Estimates, from a fitted model

For each compound: ML-estimated enthalpy of formation ΔH_f [eV/atom]; ML-estimated melting point [kelvins]; ML-estimated modulus of compression [GPa]
Nd11O24Ta3 -3.7, 2455, 140
Mg2SbN3 -0.56, 1622, 120
Rb2LiLu3F12 -4.0, 1218, 57
Ba0.7Sr0.3CoO2.5 -2.1, 1654, 100
ScTi2 -0.07, 1677, 80
Ba2PdO4 -2.1, 1626, 90
SbP -0.04, 916, 42
V2ZnBH4NO8 -1.7, 908, 55
CaO2 -2.3, 1671, 110
RbRhBr4 -1.1, 699, 15
K3Mn5O4 -1.4, 1395, 57
La6Hf3Si6Cl13 -1.9, 1191, 40
Cs2PdI4 -1.1, 695, 9
orthorhombic RbHgBr3 (Pnma, no. 62) -1.2, 594, 17
MoH4 0.14, 637, 100
SmOF -4.2, 2456, 130
Na0.8Li0.2Br -1.9, 894, 21
Ti2PdPbO8 -2.0, 1403, 180
Sn0.06Ge0.94O2 -1.9, 1372, 110
FeVTe2O8 -1.6, 1034, 63
KCdBr3 -1.5, 703, 20
Sr2Ni -0.05, 834, 19
V2Si -0.55, 2206, 190
AuO -0.02, 1020, 80